Rough figures, taken from calculations and perturbed at random

| formula | space group | case | method | remark | result |
|---|---|---|---|---|---|
| 4H-silicon carbide | - | substitutional gallium on the silicon site adjacent to substitutional germanium on the silicon site | approximate HSE06 | - | binding energy of the complex for Ga$_{Si}^{×}$ + Ge$_{Si}^{×}$ -> (Ga$_{Si}$–Ge$_{Si}$)$^{×}$ (isolated defects minus complex) 0.11 eV |
| monoclinic HfO2 | P21/c | Ba on Hf's site next to F on O's site | approximate HSE06 | the host may rearrange around Ba_Hf–F_O(+2); a lower state of Ba_Hf–F_O(+2) may be missing; the host may rearrange around Ba_Hf–F_O(+1) | trap level E$_t$ − E$_v$ (2+/+) 0.55 eV |
| monoclinic zirconium dioxide | - | substitutional aluminum on the zirconium site adjacent to substitutional germanium on the zirconium site | approximate HSE06 | - | trap level E$_t$ − E$_v$ (0/-) 0.93 eV |